Estimated by a model fitted to DFT

surrogate HSE06 run on GaP in F-43m, B migration by the interstitial mechanism, zinc-blende, charge +3 finished: migration barrier = 1.37 eV
ML-predicted r²SCAN run on SiC in F-43m, no. 216, diffusion of the Fe(C)-V(C) complex, 3C, q=0 finished: migration barrier = 5.44 eV
ML-estimated r²SCAN run on indium oxide In2O3 in Ia-3, no. 206, diffusion of the Ga(In)-V(In) complex, bixbyite, q=-3 finished: migration barrier = 2.09 eV
ML-r²SCAN run on HfO2 in P21/c, P migration by the vacancy mechanism, monoclinic, on O's site, paired with a vacancy of O, charge +1 finished: migration barrier = 2.64 eV
estimated HSE06 run on zirconium oxide ZrO2 in P21/c, no. 14, interstitial Te (Te(i)) diffusion, monoclinic, q=+6 finished: migration barrier = 2.65 eV
ML-estimated HSE06 run on Ge in Fd-3m, Co migration by the interstitial mechanism, diamond-cubic, charge 0 finished: migration barrier = 0.14 eV
ML-predicted r²SCAN run on titanium oxide TiO2 in P42/mnm, no. 136, interstitial H (H(i)) diffusion, rutile, q=-1 finished: migration barrier = 0.79 eV
ML-predicted r²SCAN run on ordered Si0.5Ge0.5 in F-43m, no. 216, interstitial Fe (Fe(i)) diffusion, ordered zinc-blende, q=+2 finished: migration barrier = 0.7 eV
ML-predicted HSE06 run on ZnSe in F-43m, Au migration by the interstitial mechanism, zinc-blende, charge -1 finished: migration barrier = 0.77 eV
estimated r²SCAN run on indium phosphide InP in F-43m, no. 216, interstitial O (O(i)) diffusion, zinc-blende, q=-2 finished: migration barrier = 1.85 eV
ML-predicted r²SCAN run on AlN in P63mc, C migration by the vacancy mechanism, wurtzite, on N's site, paired with a vacancy of N, charge -2 finished: migration barrier = 4.47 eV
ML-predicted HSE06 run on GeO2 in P42/mnm, no. 136, diffusion of the S(O)-V(O) complex, rutile, q=0 finished: migration barrier = 3.79 eV
ML-r²SCAN run on aluminum oxide Al2O3 in R-3c, no. 167, interstitial Sb (Sb(i)) diffusion, corundum, q=+1 finished: migration barrier = 2.09 eV
ML-estimated r²SCAN run on HfSiO4 in I41/amd, no. 141, interstitial Ar (Ar(i)) diffusion, zircon-type, q=-2 finished: migration barrier = 0.6 eV
surrogate r²SCAN run on beryllium oxide BeO in P63mc, no. 186, interstitial Re (Re(i)) diffusion, wurtzite, q=0 finished: migration barrier = 1.54 eV
ML-estimated HSE06 run on Si in Fd-3m, Cr migration by the interstitial mechanism, diamond-cubic, charge 0 finished: migration barrier = 0.88 eV
ML-predicted r²SCAN run on AlAs in F-43m, Ta migration by the interstitial mechanism, zinc-blende, charge +4 finished: migration barrier = 1.86 eV
estimated r²SCAN run on Al in Fm-3m, no. 225, diffusion of the P(Al)-V(Al) complex, fcc finished: migration barrier = 0.93 eV
surrogate HSE06 run on YOF in R-3m, no. 166, interstitial Ti (Ti(i)) diffusion, rhombohedral, q=+2 finished: migration barrier = 1.81 eV